ML-r2SCAN+rVV10, against HSE06's band edges gives C_i in trigonal InSiTe3 (No. 162) a defect's deepest level, from the nearer band edge of 0.37 eV.